Machine-learning estimates, not calculations

formula & space group & system & functional & remark & result \\
\hline
monoclinic HfO2 & P21/c & Ag on Hf's site next to Ca on Hf's site & estimated HSE & shallow levels aren't counted & transition level above valence band (-4/-5) 2.66 eV \\
diamond (C) & - & N_i–Mg_C complex & ML-predicted HSE & shallow levels aren't counted & transition level above valence band (-1/-2) 5.07 eV \\
diamond-cubic Ge & Fd-3m & Au on Ge's site next to In on Ge's site & ML-estimated HSE & shallow levels aren't counted & transition level above valence band (-1/-2) 0.5 eV \\
beta-Ga2O3 & C2/m & Ga_i–Ge_Ga complex & ML-HSE & shallow levels aren't counted & transition level above valence band (+4/+2) 3.11 eV \\
β-Si3N4 & P63/m & Al on Si's site next to Li on Si's site & ML-HSE & shallow levels aren't counted & transition level above valence band (-2/-3) 2.45 eV \\
zinc-blende InP & - & F_P–Ca_In complex & ML-predicted HSE & shallow levels aren't counted & transition level above valence band (0/-1) 1.26 eV \\
diamond cubic Si & - & Cr_i–V_Si complex & estimated HSE & shallow levels aren't counted & transition level above valence band (+1/0) 0.27 eV \\
cubic Y2O3 & - & Cu_i–Ga_Y complex & ML-HSE & shallow levels aren't counted & transition level above valence band (+1/-1) 4.53 eV \\
monoclinic ZrO2 & - & C_Zr–Ag_Zr complex & ML-predicted HSE & shallow levels aren't counted & transition level above valence band (-1/-2) 1.85 eV \\
4H-SiC & P63mc & Ag on C's site next to O on C's site & ML-HSE & shallow levels aren't counted & transition level above valence band (-1/-2) 3.06 eV \\
alpha-quartz SiO2 & P3221 & N on O's site next to a vacancy of Si & surrogate HSE & shallow levels aren't counted & transition level above valence band (-1/-3) 5.39 eV \\
HfZrO4 & Pc & Y on Hf's site next to a vacancy of Hf, an ordered alloy & ML-HSE & shallow levels aren't counted & transition level above valence band (-3/-5) 2.16 eV \\
wurtzite GaN & P63mc & La on Ga's site next to Si on N's site & estimated HSE & shallow levels aren't counted & transition level above valence band (+1/0) 1.33 eV \\
α-Al2O3 & R-3c & Hf_Al–Ag_Al complex & ML-HSE & shallow levels aren't counted & transition level above valence band (+2/+1) 0.01 eV \\
tetragonal GeO2 & - & Cu_i–I_O complex & estimated HSE & shallow levels aren't counted & transition level above valence band (+3/+2) 1.34 eV \\
wurtzite AlN & P63mc & As on N's site next to Mn on Al's site & estimated HSE & shallow levels aren't counted & transition level above valence band (+2/+1) 1.19 eV \\
zinc-blende GaAs & F-43m & Re_Ga–P_Ga complex & surrogate HSE & shallow levels aren't counted & transition level above valence band (+2/+1) 0.64 eV \\
3C-GaP & - & Si_Ga–Nb_Ga complex & ML-predicted HSE & shallow levels aren't counted & transition level above valence band (+3/+2) 0.22 eV \\
bixbyite In2O3 & Ia-3 & Cl on O's site next to interstitial Cr & ML-HSE & shallow levels aren't counted & transition level above valence band (+2/+1) 2.07 eV \\
cubic BN & F-43m & Sb_B–P_B complex & ML-estimated HSE & shallow levels aren't counted & transition level above valence band (0/-1) 5.47 eV \\
hexagonal La2O3 & P-3m1 & S_O–Br_O complex & ML-estimated HSE & shallow levels aren't counted & transition level above valence band (+7/+5) 0.99 eV \\
tetragonal rutile SnO2 & - & Sr_Sn–Sc_Sn complex & ML-predicted HSE & shallow levels aren't counted & transition level above valence band (+1/0) 0.42 eV \\
zinc-blende ZnS & F-43m & Zn_i–C_Zn complex & surrogate HSE & shallow levels aren't counted & transition level above valence band (+1/0) 1.71 eV \\
bixbyite Sc2O3 & - & F_O–Cl_O complex & ML-estimated HSE & shallow levels aren't counted & transition level above valence band (+4/+2) 0.05 eV \\